At the ML-DD-RSH-CAM level, the H_i defect in W2Li2O7 (space group P-1, triclinic) (remark: further charges may be stable) shows a (1+/0) donor level above the valence band of 4.7 eV.